Estimates, from a fitted model

For each compound: ML-estimated forbidden gap [electronvolts]; ML-estimated Debye temperature θ_D [K]
Ca0.4Mg1.6FeO3Br (P4/nmm), 2.24 393
Rb2TiNi2S4, 1.12 250
Rb3Sb0.67Sc1.33Br9, 2.73 144
Cu0.635Ga0.62Si0.0112Ge0.3638S2, 2.37 325
Ga5.2Al0.8TeS12, 2.60 262
In2O23P8, 5.94 436
AgAs3BaS6, 2.08 207
ZnAg2C4N4O4, 4.04 207
In2CsMnSbS6, 2.12 195
Fe7Sb10Cl7.92P0.08O18, 2.10 241
La0.99Ca0.01MnPO, 1.01 293
Hf0.9Sn0.1Te12, 0.32 153
Ga2CdGeSe6, 2.32 219
Cd2Si3Ag12Te6S8, 1.63 163
Hg0.85Cd0.15Se, 0.55 151
SrYbO3, 3.92 384
Al0.15Ga0.85S, 2.68 259
Ba2(HF2)(TaF6)F2, 7.35 241
SrGa2GeSe6, 2.31 220
Sr0.1Eu0.9S, 1.77 267
SbOI, 2.27 157
SbSeCl, 1.96 165
Mo4Bi3Br5O10, 1.64 211
MgCd2Sb2, 0.35 182